# Learned estimates of DFT results

- Nb$_6$C$_5$/3C-SiC (001) interface: ML-r2SCAN with HSE06 band edges (remark: this method failed a lab check) φ$_{Bn}$ 0.32 eV
- HfC/Cd$_2$SeTe (110) interface: ML-r2SCAN with HSE06 band edges (remark: this method failed a lab check) φ$_{Bn}$ -0.19 eV
- CoSn$_2$/GaN (10$\bar{1}$0) interface: ML-r2SCAN with HSE06 band edges (remark: this method failed a lab check) φ$_{Bn}$ 1.15 eV
- BaGe6 on O-terminated diamond(110): ML-r2SCAN with HSE06 band edges (remark: this method failed a lab check) φ$_{Bn}$ 3.25 eV
- YRh$_5$/AlGaAs$_2$ (001) interface: ML-r2SCAN with HSE06 band edges (remark: this method failed a lab check) φ$_{Bn}$ 0.83 eV
- V$_2$Ga$_5$/H-terminated diamond (110) interface: ML-r2SCAN with HSE06 band edges (remark: this method failed a lab check) φ$_{Bn}$ 4.91 eV
- Ti5Sn3 on CdZnTe2(001): ML-r2SCAN with HSE06 band edges (remark: this method failed a lab check) φ$_{Bn}$ 0.66 eV
- Zr$_3$Au/GaSb (110) interface: ML-r2SCAN with HSE06 band edges (remark: this method failed a lab check) φ$_{Bn}$ 0.28 eV